Estimated by a model fitted to DFT

Task: estimate the ML-r2SCAN meta-GGA result for migration of the Zr interstitial in zinc-blende CdTe (neutral).
Answer: migration barrier 1.01 eV

Q: What does ML-HSE06 hybrid DFT give for In on C's site next to Mg on C's site in C [Fd-3m]?
A: The binding energy (positive if they attract) (between neutral defects) is 6.53 eV.

Task: estimate the surrogate HSE06 hybrid DFT result for substitutional K on the Ga site complexed with the Ni interstitial in beta-Ga2O3.
Answer: binding energy (positive if they attract) (K_Ga(-2) + Ni_i(+2) → K_Ga–Ni_i(0)) 2.2 eV

Q: What does ML-predicted HSE06 hybrid DFT give for K on Ti's site next to interstitial vanadium (V, which isn't a vacancy) in anatase TiO2 [I41/amd]?
A: The binding energy (positive if they attract) (between neutral defects) is 5.8 eV.

Q: What does ML-HSE06 hybrid DFT give for substitutional Si on the Al site complexed with substitutional Si on the Al site in θ-Al2O3 [C2/m, No. 12]?
A: The binding energy (positive if they attract) (Si_Al(+1) + Si_Al(+1) → Si_Al–Si_Al(+2)) is -0.5 eV.

Task: estimate the ML-r2SCAN meta-GGA result for migration of the Ag interstitial in tetragonal O2Zr (+2 charge state).
Answer: migration barrier 1.82 eV

Task: estimate the surrogate HSE06 hybrid DFT result for Ca on Si's site next to La on Zr's site in ZrSiO4 [I41/amd].
Answer: binding energy (positive if they attract) (Ca_Si(-2) + La_Zr(-1) → Ca_Si–La_Zr(-3)) -0.5 eV

Q: What does ML-HSE06 hybrid DFT give for substitutional N on the O site complexed with substitutional Zr on the Sr site in tetragonal O3SrTi [I4/mcm, No. 140] (remark: shallow levels aren't counted)?
A: The transition level above valence band (+1/0) is 3.28 eV.

Q: What does surrogate HSE06 hybrid DFT give for the Co interstitial complexed with the Li interstitial in 4H-CSi?
A: The binding energy (positive if they attract) (between neutral defects) is 1.32 eV.

Task: estimate the ML-r2SCAN meta-GGA result for vacancy-mediated Pd diffusion on the Si sublattice in fluorite-type NiSi2.
Answer: migration barrier 1.85 eV

Task: estimate the ML-predicted HSE06 hybrid DFT result for Se on As's site next to Si on As's site in zinc-blende GaAs [F-43m].
Answer: binding energy (positive if they attract) (between neutral defects) 1.63 eV

Task: estimate the estimated HSE06 hybrid DFT result for substitutional Sn on the Hf site complexed with the N interstitial in monoclinic HfO2 (remark: shallow levels aren't counted).
Answer: transition level below conduction band (-1/-3) 2.02 eV